formula & space group & system & method & result \\
\hline
(0 1 0)-oriented IrPt$_3$ surface & Pnma & - & an ML model of the study of adsorption in HSE06+D4 (starting from r2SCAN's structures) & ΔE$_{ads}$(OH) at the HSE06-D4 level 0.38 eV \\
(1 1 6)-oriented HgLiO surface & I4/mmm & - & an ML model of the study of adsorption in HSE06 (starting from r2SCAN's structures) & E$_{ads}$ of OH (HSE06) 1.46 eV \\
(10$\bar{1}$1)-oriented AsCo$_2$Sb surface & P$\bar{6}$m2 & - & ML-RPBE & H adsorption energy (RPBE) 0.00 eV \\
(0001)-oriented Fe$_3$GaW$_2$ surface & P6$_3$/mmc & - & ML-RPBE & H adsorption energy (RPBE) -0.60 eV \\
(1 1 2)-oriented In$_2$Se$_4$Sr surface & Pnma & - & an ML model of the study of adsorption in HSE06+D4 (starting from r2SCAN+rVV10's structures) & ΔE$_{ads}$(CO) at the HSE06-D4 level -0.52 eV \\
SmTa4Sn6 & C2/c & (010) surface & ML-BEEF-vdW, on RPBE's structures & BEEF-vdW hydrogen adsorption energy E$_{ads}$ -0.63 eV \\
(0 0 1)-oriented Pt$_2$SV$_2$ surface & I4/mmm & - & ML-RPBE & H adsorption energy (RPBE) -0.03 eV \\
Mg7Ga8CuNi8 & Cm & (112) surface & ML-RPBE & H adsorption energy (RPBE) -0.41 eV \\
(2 3 0)-oriented HgS$_4$Zn$_3$ surface & Pmn2$_1$ & - & an ML model of the study of adsorption in HSE06+D4 (starting from r2SCAN's structures) & HSE06+D4 adsorption energy of sulfur 0.88 eV \\
(1 0 1)-oriented CrZn$_8$ surface & I4/mmm & - & ML-r2SCAN meta-GGA & r²SCAN adsorption energy of H 0.00 eV \\
orthorhombic SmCoAl4 & Cmcm & (130)-oriented surface & ML-r2SCAN meta-GGA & r²SCAN adsorption energy of F -2.28 eV \\
(0 0 1)-oriented In$_2$NNi$_3$Zr$_2$ surface & P$\bar{1}$ & - & ML-r2SCAN meta-GGA & r²SCAN adsorption energy of H -0.40 eV \\
(1 0 0)-oriented α-Al$_2$O$_4$Sr surface & - & - & an ML model of the study of adsorption in HSE06 (starting from r2SCAN's structures) & HSE06 adsorption energy of H 0.47 eV \\
AlTi4N5 & P3m1 & (0001) surface & ML-RPBE & H adsorption energy (RPBE) -0.69 eV \\
(1 1 1)-oriented B$_3$FeNi$_{10}$ surface & Fm$\bar{3}$m & - & ML-r2SCAN meta-GGA & r²SCAN adsorption energy of O -0.40 eV \\
(0 0 1)-oriented AgCuSe surface & C2/m & - & an ML model of the study of adsorption in HSE06 (starting from r2SCAN's structures) & HSE06 adsorption energy of O 2.78 eV \\
(0 1 0)-oriented AlCrRuSn surface & Cm & - & ML-RPBE & H adsorption energy (RPBE) -0.37 eV \\
(2 0 $\bar{1}$)-oriented Cd$_2$P$_3$SbSi$_2$ surface & P1 & - & an ML model of the study of adsorption in HSE06+D4 (starting from r2SCAN+rVV10's structures) & HSE06+D4 adsorption energy of oxygen -0.32 eV \\
(1 1 0)-oriented AuMnPTi surface & P2$_1$/m & - & ML-r2SCAN meta-GGA & r²SCAN adsorption energy of H -0.44 eV \\
IrSbTe & Pnma & (011) surface & an ML model of the study of adsorption in HSE06 (starting from r2SCAN's structures) & HSE06 adsorption energy of H -0.58 eV \\
(1 1 0)-oriented Pt$_5$Pu surface & F$\bar{4}$3m & - & ML-r2SCAN meta-GGA & r2SCAN E$_{ad}$(NH$_3$) -1.18 eV \\
Pt2Sb3Te & P-3m1 & (0001) surface & ML-r2SCAN meta-GGA & r²SCAN adsorption energy of H 0.33 eV \\
(1 0 1)-oriented PtSn$_3$Sr$_3$ surface & Imm2 & - & an ML model of the study of adsorption in HSE06 (starting from r2SCAN's structures) & E$_{ads}$ of CO (HSE06) -1.27 eV \\
ZrCuAl & Imma & (121) surface & ML-RPBE & S adsorption energy (RPBE) -2.72 eV \\
(1 0 0)-oriented CsCuHfSb$_3$ surface & Pnma & - & an ML model of the study of adsorption in HSE06+D4 (starting from r2SCAN+rVV10's structures) & ΔE$_{ads}$(CO) at the HSE06-D4 level -0.53 eV \\
NdRhSi & P-62m & (11-21) surface & an ML model of the study of adsorption in HSE06+D4 (starting from r2SCAN+rVV10's structures) & HSE06+D4 adsorption energy of hydrogen -0.90 eV \\
(0 0 1)-oriented BaInLaO$_4$ surface & P2$_1$2$_1$2$_1$ & - & an ML model of the study of adsorption in HSE06+D4 (starting from r2SCAN's structures) & ΔE$_{ads}$(OH) at the HSE06-D4 level 0.93 eV \\
(0 1 0)-oriented CaZn surface & Cmcm & - & ML-RPBE & C adsorption energy (RPBE) 2.73 eV \\
($\bar{1}$ 1 3)-oriented Co$_{13}$Cu$_2$ surface & P$\bar{1}$ & - & an ML model of the study of adsorption in HSE06+D4 (starting from r2SCAN's structures) & HSE06+D4 adsorption energy of hydrogen -0.72 eV \\
(0 1 0)-oriented GaIn$_3$N$_4$ surface & Pmn2$_1$ & - & ML-RPBE & CO adsorption energy using the revised PBE functional of Hammer, Hansen and Nørskov -0.82 eV \\
(1 1 1)-oriented BMn$_3$Pr surface & P4mm & - & an ML model of the study of adsorption in HSE06+D4 (starting from r2SCAN's structures) & HSE06+D4 adsorption energy of hydrogen -1.04 eV \\
MgRuAl2 & P4/mmm & (112) surface & an ML model of the study of adsorption in HSE06+D4 (starting from r2SCAN's structures) & HSE06+D4 adsorption energy of sulfur -2.37 eV \\